# Output of a DFT surrogate (not simulated directly)

Task: estimate the ML-r²SCAN result for Ir2Cu3Zn2 [P-1].
Answer: transverse wave speed cT 2.1 km s⁻¹

Q: What does ML-r²SCAN give for Fe6AuCuAl8 [No. 123]?
A: The magnitude of the spin polarization at the Fermi level is 0 %.

Q: What does ML-r²SCAN give for LiCaAlF6 [P321]?
A: The dimensionless Fröhlich coupling strength for electrons is 4.

Q: What does ML-r2SCAN+rVV10 give for Y4SbAs2Se [P2/m]?
A: The stiffness matrix element C12 is 38 GPa.

Task: estimate the ML-r²SCAN result for Zn(BH4)2 [No. 98].
Answer: volume per atom 9.1 Å^3/atom

Q: What does ML-r²SCAN give for NaPaO3 [P-1]?
A: The lattice vibrational free energy at 600 K is -88 meV atom⁻¹.

Q: What does ML-r²SCAN give for YHf5P6 [C2/m]?
A: The unscreened free-carrier plasma energy ħω_p is 5.6 eV.

Q: What does ML-DD-RSH-CAM give for Nd vacancy in Nd2Ti2SiO9 [C2/m] (remark: further charges may be stable; 4f levels left out)?
A: The acceptor level (0/-1) below Ec is 3.2 eV.

Q: What does ML-r²SCAN give for SrMg6Ga4 [No. 187]?
A: The absorptance averaged over the solar spectrum in the opaque limit is 33 %.

Q: What does ML-r²SCAN give for YNiSe [No. 62]?
A: The imaginary dielectric function ε2 (interband only) at 1 eV is 13.

Task: estimate the ML-r²SCAN result for DyMgMn2Al4Cu2 [Imm2] (remark: 4f moments left out).
Answer: spin polarization of the current 27 %

Task: estimate the ML-r2SCAN shifted to the HSE06 gap result for Ba6Mg2BeO9 [No. 9].
Answer: refractive index at a wavelength of 589 nm 1.9